Machine-learning estimates, not calculations

At the ML-predicted r²SCAN+rVV10 level, P4<sub>2</sub>/mnm MnO<sub>2</sub>(110)/I4/mcm Ba<sub>3</sub>TiS<sub>5</sub>(001) shows a work of separation of 1.42 J/m².

At the ML-predicted r²SCAN+rVV10 level, Pm-3m MgAg(110)/I-42d MgGeP<sub>2</sub>(110) (remark: this method failed a lab check: work of separation) shows a work of separation of 1.27 J/m².

According to ML-predicted r²SCAN+rVV10, P6<sub>3</sub>/mmc Mg(0001)/Pm-3m Cu<sub>3</sub>Au(111) has a work of separation of 2.31 J/m².

According to ML-predicted r²SCAN+rVV10, P-3m1 Co<sub>2</sub>AlSi<sub>2</sub>(11-20)/Fd-3m LaRh<sub>2</sub>(111) has a work of separation of 2.76 J/m².

At the ML-predicted r²SCAN+rVV10 level, Fm-3m Rh2P(100) on P21/c NdS2(010) (remark: this method failed a lab check: work of separation) shows a work of separation of 2.42 J/m².

At the ML-predicted r²SCAN+rVV10 level, P4/nmm InBi(001)/P-42<sub>1</sub>m BaS<sub>3</sub>(001) (remark: this method failed a lab check: work of separation) shows a work of separation of 0.39 J/m².

At the ML-predicted r²SCAN+rVV10 level, R-3c Zr3O(11-23) on P63/mmc Be(0001) shows a work of separation of 3.54 J/m².

At the ML-predicted r²SCAN+rVV10 level, Fd-3m YPt2(100) on P63mc ZnO(11-20) (remark: this method failed a lab check: work of separation) shows a work of separation of 2.56 J/m².

At the ML-predicted r²SCAN+rVV10 level, P-6m2 MoC(10-10)/P-3m1 CaZn<sub>2</sub>P<sub>2</sub>(0001) (remark: this method failed a lab check: work of separation) shows a work of separation of 1.47 J/m².

According to ML-predicted r²SCAN+rVV10, P-3m1 Ni<sub>2</sub>In<sub>3</sub>(01-11)/I4/mmm Pt<sub>2</sub>Si(112) has a work of separation of 2.33 J/m².

At the ML-predicted r²SCAN+rVV10 level, Fm-3m Li2Se(111) on I-42d AgAlTe2(110) shows a work of separation of 0.24 J/m².

According to ML-predicted r²SCAN+rVV10, Pm-3m LuMg(110)/Pnma TiSi(001) has a work of separation of 2.51 J/m².

At the ML-predicted r²SCAN+rVV10 level, Immm Nb<sub>3</sub>B<sub>4</sub>(001)/Pnma MgB<sub>4</sub>(101) (remark: this method failed a lab check: work of separation) shows a work of separation of 3.07 J/m².

At the ML-predicted r²SCAN+rVV10 level, I-4 Zr<sub>3</sub>Te(100)/I-42d AgGaS<sub>2</sub>(101) (remark: this method failed a lab check: work of separation) shows a work of separation of 2.46 J/m².

At the ML-predicted r²SCAN+rVV10 level, Li(110) deposited on PdCoO<sub>2</sub>(01−11) (delafossite structure) (remark: this method has passed no lab check, and failed one on pairs that react) shows a work of separation of 3.51 J/m².

At the ML-predicted r²SCAN+rVV10 level, I4/mmm VNi<sub>3</sub>(101)/Cmcm NiB(111) shows a work of separation of 5.01 J/m².

At the ML-predicted r²SCAN+rVV10 level, I-42d CuAlTe2(001) on Pnnm InS(100) shows a work of separation of 0.16 J/m².

At the ML-predicted r²SCAN+rVV10 level, Pnma Cr3C2(001) on I4/mcm SrS2(001) (remark: this method failed a lab check: work of separation) shows a work of separation of 3.12 J/m².

According to ML-predicted r²SCAN+rVV10, Im-3m Mo(110) on P42/mnm MgH2(101) (remark: this method failed a lab check: work of separation) has a work of separation of 2.4 J/m².

At the ML-predicted r²SCAN+rVV10 level, Fm-3m Co(111) on Pnma PtGe(011) shows a work of separation of 2.72 J/m².

According to ML-predicted r²SCAN+rVV10, Im-3m W(110)/P4/nmm CaHCl(001) (remark: this method failed a lab check: work of separation) has a work of separation of 0.49 J/m².

According to ML-predicted r²SCAN+rVV10, P-6m2 WC(10-10)/P4/mmm NbRu(111) has a work of separation of 5.35 J/m².

At the ML-predicted r²SCAN+rVV10 level, I4/mmm MoSi<sub>2</sub>(101)/P6<sub>3</sub>/mmc Sm(0001) shows a work of separation of 3.49 J/m².

At the ML-predicted r²SCAN+rVV10 level, Pm-3m MgAg(110)/Pnma ZrPtGe(100) shows a work of separation of 2.44 J/m².